- VNi6Pd [P4/mmm]: ML-r2SCAN bulk elastic modulus 218 GPa
- NbZn3 on AlGaN2(000-1): ML-r2SCAN specific interfacial energy 1.34 J/m²